Surrogate-model predictions.

ML-r2SCAN with HSE06 band edges run on Ge1 S2 Se2 Sr2 (space group Ama2), S self-interstitial (Sᵢ), in the growth that favours it most (remark: further charges may be stable) finished: formation energy with Fermi level in mid gap = 1.20 eV
ML-HSE06 on a learned potential's paths run on Cu1 Mg2 O6 Sb1 (space group P2₁/m), Mg diffusion via vacancies, ion charge: 2, path: the easiest finished: migration barrier = 1.56 eV